Q: What does ML-DFT-r2SCAN give for MoO12Y6 (R-3) (temperature: 300)?
A: The isotropic average of the lattice thermal conductivity tensor at room temperature without isotopic disorder (phonon Boltzmann equation, r2SCAN meta-GGA) is 3.8 W m-1 K-1.

Task: estimate the ML-DFT-r2SCAN result for Ga4O4Se3 (Amm2).
Answer: ε_∞ (r2SCAN) 6.40

Task: estimate the ML model of the study of adsorption in HSE06+D4 (starting from r2SCAN's structures) result for a (101)-oriented Al3CrCu6 surface (P21/m).
Answer: Cl adsorption energy (HSE06+D4) -1.64 eV

Q: What does ML-r2SCAN+rVV10 give for the (11-20) surface of CH2BPS (P3m1)?
A: The surface energy σ is 0.97 J/m^2.

Task: estimate the ML model of a dielectric-dependent hybrid + SOC result for the K0.5Ag0.5Ta0.5Nb0.5O3/YScO3 heterojunction grown on CaZrO3(001) (remark: this method failed a lab check).
Answer: band offset CBM(second layer) − CBM(first layer) 3.23 eV

Q: What does ML-r2SCAN+D3 give for amorphous As18Se14Ga68 (remark: a learned potential made the glass)?
A: The formation energy E_f is -0.39 eV per atom.

Q: What does ML-DFT-r2SCAN give for Al7O23P5 (C2) (remark: without LO-TO splitting)?
A: The highest optical phonon frequency at Γ is 1252 cm⁻¹.

Task: estimate the ML-HSE06 + SOC result for the AlxGa1−xAs (x = 0.8125)/GaAs heterojunction grown on GaAs(110) (remark: this method failed a lab check).
Answer: band offset VBM(first layer) − VBM(second layer) -0.47 eV

Task: estimate the ML-r2SCAN+rVV10 with HSE06 band edges result for the As self-interstitial in As4Ba11Se5 (C2) (at the allowed chemical potentials that minimize its formation energy) (remark: further charges may be stable).
Answer: defect formation energy with E_F halfway between the VBM and CBM 1.17 eV

Q: What does ML-r2SCAN+rVV10 with HSE06 band edges give for Al (111) deposited on ZrO2 (110) (polar orthorhombic hafnia type)?
A: The electron Schottky barrier is 1.32 eV.

Q: What does ML-DFT-r2SCAN give for Ca2Ge4Pd3Si (P-4m2)?
A: The enthalpy of formation is -0.58 eV per atom.

Task: estimate the ML-HSE06 + SOC result for the In0.5Ga0.5As0.9375Sb0.0625/CdxMg1−xSe (x = 0.4375) heterojunction grown on GaSb(001) (remark: this method failed a lab check).
Answer: band offset VBM(first layer) − VBM(second layer) 1.41 eV